According to ML-r²SCAN+rVV10 shifted to the HSE06 gap, Cl2I6MgNaRb2Y (P21/c, no. 14) has a refractive index at 589 nm of 1.91. According to ML-r²SCAN shifted to the HSE06 gap + SOC, SrSiO2S (P3m1) has a refractive index at 589 nm of 1.87. According to ML-r²SCAN+rVV10 shifted to the HSE06 gap, F4H8MgN2 (C2/m, no. 12) has a refractive index at 589 nm of 1.43. According to ML-r²SCAN shifted to the HSE06 gap, MgO7P2Sn (P21/c, no. 14) has a refractive index at 589 nm of 1.79. At the ML-r²SCAN shifted to the HSE06 gap level, Ca2O12Si4Ti (P21/m, no. 11) shows a refractive index at 589 nm of 1.71. At the ML-r²SCAN+rVV10 shifted to the HSE06 gap level, CsCe2Cl6 (C2) shows a refractive index at 589 nm of 1.66. According to ML-r²SCAN+U shifted to the HSE06 gap, SrMgF6 (R-3m) has a refractive index at 589 nm of 1.98. At the ML-r²SCAN shifted to the HSE06 gap level, Ca3In2P4 (C2/c, no. 15) shows a refractive index at 589 nm of 3.39. According to ML-r²SCAN shifted to the HSE06 gap, O7P2Ti (P21/c, no. 14) has a refractive index at 589 nm of 1.83. According to ML-r²SCAN shifted to the HSE06 gap, GeMnN2 (I-42d, no. 122) has a refractive index at 589 nm of 2.45. According to ML-r²SCAN+rVV10 shifted to the HSE06 gap, C14H13N5O5 (P-1, no. 2) has a refractive index at 589 nm of 2.03. According to ML-r²SCAN+rVV10 shifted to the HSE06 gap, BaGeSe3 (C2/m, no. 12) has a refractive index at 589 nm of 2.80. At the ML-r²SCAN+U shifted to the HSE06 gap level, BiCoNiO5 (P-1, no. 2) shows a refractive index at 589 nm of 3.02. According to ML-r²SCAN shifted to the HSE06 gap, Ba3La6Hf3Mo2N16 (Cmcm) has a refractive index at 589 nm of 3.02. According to ML-r²SCAN shifted to the HSE06 gap, As2Bi3HgMg6Rb (R3m, no. 160) has a refractive index at 589 nm of 3.63. At the ML-r²SCAN shifted to the HSE06 gap level, Cr4La2S9 (P-3c1, no. 165) shows a refractive index at 589 nm of 3.58.